Machine-learning estimates, not calculations

ML-HSE06 hybrid DFT run on beta-Ga2O3, complex of Sr substituting for Ga and interstitial N finished: E_b for Sr(Ga)[1-] + N(i)[0] ⇌ (Sr(Ga)–N(i))[1-] (positive if bound) = 0.2 eV